Estimates, from a fitted model

# ML-estimated elastic modulus [GPa]; ML-estimated coefficient of thermal conductivity [W m⁻¹ K⁻¹]; ML-estimated bulk modulus [gigapascals]; ML-estimated highest phonon frequency ω_max [cm^-1]; ML-estimated volume per atom [Å³]
Ti0.9557B0.0443: 130 15 109 370 17.02
Na2S0.94Se0.06: 43.1 5.3 30.4 221 23.5
Sr2N3: 81 2.8 63 1495 17.56
Hf0.8Y0.2O1.926 (Fm-3m): 243 2.0 187 791 11.95
CdNiSn: 103 57 95 204 18.33
Mg2OsSe6: 76 2.2 65 291 21.1
Zr0.26Ta0.74C: 494 41 308 653 11.35
Cu2Ga0.11Ge0.89Se3: 56 1.6 48.0 287 21.7
YCr6C6: 318 10 228 790 9.82
Mn0.8Ru1.2: 290 21 210 275 13.44
Ce3MoW3: 92 5.7 91 253 22.4
Zn2MoSb4: 85 2.4 61 262 23.7
Ti0.6V0.4C: 475 27 254 710 9.88
La2Pb4SO10: 60 1.1 52 938 17.15
V3.6Ga0.4 (Im-3m): 164 12 160 312 13.93
Ti7Nb3Zn7N3: 248 9 164 577 13.87
Au0.96In0.04: 72 120 163 154 17.04
Ba8Mn3N9: 56 1.4 45.4 827 21.7
Ti0.57W0.43C (Fm-3m): 518 32 313 714 10.18
Gd2BaAl2Te7: 44.7 0.54 33.2 308 32.7
Pt0.91Rh0.09: 181 50 273 191 14.92
TeP2: 48.1 5.6 27.2 461 24.8
Ti0.87W0.13C: 486 30 259 713 10.37
NbPd6: 212 29 201 219 14.85
Ti2BSe: 232 24 148 610 14.15
TiVPd: 155 15 163 301 15.04
Fe2Ge4MgPr6Cu7: 95 2.9 79 252 19.74
Ti0.6Zr0.4B2: 551 100 241 853 9.21
CeO3: 144 5.0 128 773 13.18
Gd2Te2O7: 100 1.8 90 743 14.76
Ge0.82Sn0.18O2: 300 23 224 890 10.01
Zn2Pb2H2S2O11: 64 1.1 52 2216 12.24